These calculated values have been blurred a little, so none is exact.

The approximate DFT-r2SCAN functional places the interface segregation energy with respect to a bulk-like site in Si0.75Ge0.25 for S_Ge or S_Si at the interface between Si and the Si0.75Ge0.25(001) substrate (1.66 × 10¹⁴ atoms per square centimeter) (remark: the alloy is an ordered stand-in) at about -0.01 eV.
For reference, the approximate DFT-r2SCAN migration barrier in all three dimensions for Zr migration by the vacancy mechanism in CoSi2 (Fm-3m, fluorite-type, on Co's site, paired with a vacancy of Co) is about 2.75 eV.
For the metastable trap depth E_c − E_t (1+/2+) of C on O's site next to Sn on Si's site in α-quartz SiO2 (P3221) (remark: C_O–Sn_Si(+2) may not be converged; the host may rearrange around C_O–Sn_Si(+2)), approximate DFT-HSE06 yields 4.75 eV.
According to approximate r2SCAN (Ansatz, on a learned potential's structure, mesh ang: 32), the segregation energy per point defect for the Ru grain boundary on (10-12) with interstitial hole 1 occupied by O equals about -1.9 eV.
In the approximate DFT-HSE06 description of Sr on Zr's site next to Sr on Zr's site in monoclinic ZrO2 (P21/c) (remark: the host may rearrange around Sr_Zr–Sr_Zr(0); the host may rearrange around Sr_Zr(0)), the E_bind (> 0 is attractive) for neutral defects is about 1.79 eV.
Using approximate DFT-HSE06, we find that the trap level E_t − E_v (0/1+) for the complex formed by substitutional N on the O site and substitutional Zn on the Ga site in beta-gallium sesquioxide (C2/m) (remark: N_O–Zn_Ga(+1) is lower with its parts further apart; N_O–Zn_Ga(+1) has rearranged away from the named sites; the host may rearrange around N_O–Zn_Ga(+1)) is 2.00 eV.
Entry for a Σ13(320) grain boundary in Mo, second form, with C in hole 1 and C in hole 2: approximate HSE06 (Ansatz, on a learned potential's structure, coarse mesh) segregation energy per point defect = about -2.70 eV.
For the E_bind (> 0 is attractive) for (C_O–W_Hf)^{×} formed from C_O′ + W_Hf^{•} for the complex formed by substitutional C on the O site and substitutional W on the Hf site in baddeleyite-type hafnium(IV) oxide (remark: C_O–W_Hf can rearrange into a lower defect), the approximate DFT-r2SCAN value is 3.5 eV.
Property: segregation energy E_seg from the bulk; system: substitutional P on Si site 1 of plane 5, with 4 Si nearest neighbors, in sample 17 of an amorphous Ti0.50Si0.50 contact to Si; approximate r2SCAN (VASP, relaxed) value: -0.43 eV.
In the approximate DFT-HSE06 description of the complex formed by substitutional P on the Si site and H at an interstitial site in α-quartz silicon(IV) oxide (P3_221), the E_bind (> 0 is attractive) for neutral defects is about 3.96 eV.
For the separation work for potassium tetrachloroplatinate (201) (P4/mmm) on hafnium oxide (10-1) (P2_1/c), the approximate r2SCAN+rVV10 value is about 1.06 J m-2.
The short answer is that the approximate DFT-r2SCAN Arrhenius activation energy for diffusion for vacancy-assisted diffusion of substitutional Ga on Au sites in gold is about 0.1 eV.
The interface segregation energy with respect to a bulk-like site in Si0.5Ge0.5 that approximate DFT-HSE06 assigns to Tl in place of Ge or Si at the interface of Si0.5Ge0.5 on Si(111) (1.95×10¹⁴ per cm²) (remark: the alloy is an ordered stand-in) is about 0.07 eV.
For a system consisting of Al in place of Ge or Si at the interface of Si0.5Ge0.5 on Si(001) (1.69×10¹⁴ per cm²) (remark: the alloy is an ordered stand-in), the approximate DFT-HSE06 interface segregation energy with respect to a bulk-like site in Si0.5Ge0.5 is about 0.06 eV.
